Values estimated by a neural network for materials that may not exist (not first-principles results):

| crystal | symmetry | system | theory | remark | result |
|---|---|---|---|---|---|
| Y2ZrMg16 (0001) | No. 160 | - | ML-RPBE | - | adsorption energy of O by RPBE -2.36 eV |
| Zr2InN (0001) [P63/mmc] on KTbS2 (10-14) [R-3m] | - | - | ML-r2SCAN+rVV10 with HSE06 band edges | this method failed a lab check; 4f levels left out | electron barrier 0.23 eV |
| amorphous Y60P30Ga10 | - | - | ML-r²SCAN | a learned potential made the glass | density 4.67 g/cm³ |
| BiMgSiF9 | No. 1 | - | ML-r²SCAN | without LO-TO splitting | highest zone-center phonon frequency 751 cm⁻¹ |
| SrAu2SnS4 | No. 20 | F_{S}, growth conditions most conducive to defect formation | ML-r2SCAN with HSE06 band edges | further charges may be stable | formation energy with Fermi level in mid gap 1.85 eV |
| IrSi23O48 | No. 5 | - | ML-HSE06 | - | predicted band gap 2.46 eV |
| (SnO2)0.629(Al2O3)0.258(GeO2)0.113 glass | - | - | ML-r2SCAN+rVV10 | a learned potential made the glass | density 5.32 g/cm³ |
| Sc4MnIn8RuAu2 | P-4m2 | - | ML-r²SCAN | - | predicted band gap 0.00 eV |
| MgCuAu3 | No. 15 | - | ML-r²SCAN | - | bulk modulus 127 GPa |
| SrTiN2 (001) [P4/nmm] on BaSnO3 (110) [Pm-3m], coincidence cell 2 | - | - | ML-r2SCAN+rVV10 with HSE06 band edges | - | valence offset (film less substrate) 2.70 eV |
| Rb2SiGe2Se3S | No. 2 | - | ML-r2SCAN+rVV10 | - | formation energy -0.77 eV per atom |
| GaP/ZnS1−xSex (x = 0.625) heterojunction, (001) orientation, at the in-plane lattice constant of InP | - | - | ML-HSE06 with spin–orbit coupling | this method failed a lab check | hole barrier from the first layer into the second 0.67 eV |